Estimates, from a fitted model

Table. ML-estimated band gap energy [electron volts].
CsCeI3, 2.0
Al0.64In0.13Ga0.23As0.25N0.75 (P63mc, #186), 2.2
BaAu2S0.4Te1.6, 1.3
Ce0.48Fe0.52O1.9, 1.6
SiSe1.88S0.12 (Ibam, #72), 1.9
Mn0.25Te0.75O2, 2.6
Zn3.75Mg0.25As3C3N3O13, 4.4
Ba3NiBiS6, 1.2
La0.3Eu0.7TaO4, 4.2
Cs2Zr0.7Hf0.3Br6, 3.6
Ge0.45Pb0.55Se, 0.75
Cl2InO3RbZn2, 4.6
Sr2CaAlN3, 2.5
SnTe0.75S0.25, 0.38
SiH4S2O10, 8.0
Cd0.9Ba0.1S, 2.4